Surrogate-model predictions

Q: What does ML-r2SCAN+rVV10 give for a film of cubic CaO(100) on rhombohedral ZnSnF<sub>6</sub>(11-20)?
A: The interface separation energy is 0.9 J/m².

Q: What does ML-r2SCAN+rVV10 give for a film of hexagonal Li<sub>3</sub>P(10-10) on cubic PbS(111)?
A: The interface separation energy is 0.9 J/m².

Q: What does ML-r2SCAN+rVV10 give for the Hf(0001)–Sn-terminated Zr<sub>2</sub>SnC(0001) (211 MAX structure) interface (remark: this method has passed no lab check, and failed one on pairs that react)?
A: The work of interfacial separation per unit area is 3.5 J/m².

Q: What does ML-r2SCAN+rVV10 give for a film of hexagonal InN(0001)A on cubic BeS(111)B?
A: The interface separation energy is 3.9 J/m².

Task: estimate the ML-r2SCAN+rVV10 result for a film of cubic SrSe(100) on cubic Ge(110).
Answer: interface separation energy 0.5 J/m²

Q: What does ML-r2SCAN+rVV10 give for a film of cubic PrMg(111) on cubic ZrO<sub>2</sub>(111) (remark: this method failed a lab check: work of separation)?
A: The interface separation energy is 1.2 J/m².

Task: estimate the ML-r2SCAN+rVV10 result for the CuAu(101)–Ta-terminated TaN(10−11) (tungsten carbide structure) interface (remark: this method has passed no lab check, and failed one on pairs that react).
Answer: work of interfacial separation per unit area 3.5 J/m²

Q: What does ML-r2SCAN+rVV10 give for Pm-3m YPd3(110) on I41/amd Mg2NF(001) (remark: this method failed a lab check: work of separation)?
A: The interface separation energy is 1.8 J/m².